Task: estimate the ML-r²SCAN result for Cu2Ta11O8 (Pnnm, #58).
Answer: ρ 13.8 g/cm3